None of the values below was calculated or measured; each is a machine-learned estimate of what the named method would yield. Some random noise has been added.

ML-estimated r2SCAN | the Mo_i defect placed at the TiGe2-on-Ge(111) interface (remark: an idealized interface) | best-site segregation energy (interface minus semiconductor interior) | about -2.93 eV
The dopant segregation energy (best interface site relative to the semiconductor interior, negative if the interface is preferred) obtained with ML-estimated r2SCAN for the Bi-on-Si substitution in the interfacial region of amorphous Ta0.7Ga0.3O2.2/Si(001) (remark: an idealized interface; a learned potential made the glass) is about -0.50 eV.
Turning to an interstitial vanadium atom in the interfacial region of Hf2Ga3/Si(110) (remark: an idealized interface), the ML-estimated r2SCAN interface segregation energy amounts to -3.39 eV.
The ML-estimated HSE06 result for the binding energy of a pair of adjacent defects in monolayer MoSe2 comprising an added Pt atom on top of the layer and an extra Li atom on the monolayer (remark: all defects neutral) is 2.0 eV.
For a system consisting of the RuAl(110)/MgAl2O4(001) (spinel structure) junction incorporating F impurities at 1.2e15 cm⁻² (remark: not checked against measurements), the ML-estimated r2SCAN relaxed adhesion energy (work per area to split the interface, minimized over which surface keeps the impurity) is 0.4 J/m².
For the trap binding energy (last interstitial only, all species neutral, positive if trapped) of a vacancy with one P on neighbouring lattice sites in germanium after capturing an interstitial vanadium atom, ML-estimated HSE06 yields 3.7 eV.
The entry for B substituting for Zr as a nearest neighbour of Ba substituting for Zr in Hf0.5Zr0.5O2 in hafnia's polar orthorhombic form, with Hf and Zr in alternate (001) planes (remark: all defects neutral) records the ML-estimated HSE06 defect-defect binding energy as 0.6 eV.
Property: segregation energy (energy change on moving the dopant from inside the semiconductor to its most stable interface site); system: Al at a site normally held by Si at the Si(111) face beneath a layer of Mo8P5 (relaxed from COD 1527600) (remark: an idealized interface); ML-estimated r2SCAN value: -1.6 eV.
The binding energy (drop in energy from two distant neutral defects to one neutral pair) obtained with ML-estimated HSE06 for the H_Si substitutional defect adjacent to O substituting for Si in SiGe, ordered as zinc blende (the real alloy is random) is 1.62 eV.
The table lists the ML-estimated HSE06 incremental interstitial binding energy for a cluster of one S substituted next to a vacancy in germanium with an interstitial Fe atom attached (remark: all defects neutral) as about 3.4 eV.
The ML-estimated r2SCAN+rVV10 film-substrate work of separation (including relaxation, with the impurity remaining on the surface where it is more stable) for the Ag(111)-on-TaN-ended ε-Fe2N-type Ta2N(-12-11) interface carrying 10.8 atoms of H per square nanometre (remark: this method has passed no lab check, and failed one on pairs that react) is 1.4 J/m2.
Next is silicon containing the Cu interstitial attached to the P3V complex (remark: all defects neutral), where ML-estimated HSE06 puts the stepwise interstitial binding energy at 3.8 eV.
In the case of Be(0001) on B-ended NbB2(0001) (aluminium diboride structure) with 12.0 atoms of Al per square nanometre trapped beneath the film (remark: not checked against measurements), the work of separation (relaxed separated slabs minus the joined interface, per unit area, with the impurity on its preferred side) from ML-estimated r2SCAN is about 2.30 J/m².
Q: What is the ML-estimated HSE06 binding energy (energy released when two neutral defects form a neutral pair) for the nearest-neighbour pair of Cu on the Ge sublattice and the Na_i defect in SiGe (F-43m)? A: 1.51 eV.
ML-estimated r2SCAN+rVV10 | Pt(001) on GaPO4(01-12) (berlinite structure) with B at 2/3 monolayer coverage between them (remark: this method failed a lab check: a work of adhesion's change between two substrates) | impurity-modified work of separation | about 1.7 J/m2
The ML-estimated r2SCAN+rVV10 number for the relaxed work of separation (impurity left on the energetically preferred surface) of the interface between Rh(111) and TiO2(110) (rutile structure) containing 1/3 ML of B (remark: this method failed a lab check: a work of adhesion's change between two substrates) is about 2.3 J/m².
The ML-estimated HSE06 result for the neutral-pair binding energy of an interstitial Na atom with one Zn atom in place of a host Al atom as its nearest neighbour in θ-Al2O3 is about 6.1 eV.
ML-estimated HSE06 predicts the binding energy (neutral pair relative to its separate neutral parts, positive if bound) for the Ga_Hf substitutional defect paired with W occupying one Hf site at nearest-neighbour distance in HfSiO4 (I41/amd) to be about 2.21 eV.
